Q: What does ML-DFT-r2SCAN give for FeZrB amorphous alloy (atomic ratio Fe:Zr:B = 46:18:36) (remark: a learned potential made the glass; the modulus is about 15% above a fully relaxed glass's)?
A: The E is 179 GPa.

Task: estimate the ML-r2SCAN on a learned potential's paths result for N migration by the interstitial mechanism in Hf2InN (P63/mmc) (path: the easiest).
Answer: E$_m$ 1.26 eV

Task: estimate the ML-r2SCAN+rVV10 result for monolayer GaSe on VN(100).
Answer: W$_{ad}$ (unrelaxed) 0.44 J m-2

Q: What does ML-DFT-r2SCAN give for ZnLi$_2$F$_4$(131) surface (Cmmm, No. 65)?
A: The E$_{surf}$ is 0.46 J m-2.

Q: What does ML-DFT-r2SCAN give for the (111) surface of TaTiNb24Pt6 (C2/m)?
A: The E$_{surf}$ is 2.57 J m-2.

Q: What does ML-r2SCAN+rVV10 give for AgTi$_2$Rb$_5$GeSO$_8$ (Pm, No. 6)?
A: The electron effective mass m* is 0.82 m_e.

Q: What does ML-DFT-r2SCAN give for a-Si–Y–O–N (22.8 at.% Si, 19.4 at.% Y, 24.3 at.% O and 33.5 at.% N) (remark: a learned potential made the glass)?
A: The static relative permittivity ε$_r$ is 14.3.

Task: estimate the ML-HSE06 + SOC result for an InAs$_{1-x}$Sb$_x$ (x = 0.0625)/In$_x$Al$_{1-x}$As (x = 0.75) heterostructure grown on InP(001) (remark: this method failed a lab check).
Answer: ΔE$_c$ (second layer relative to the first layer) 0.36 eV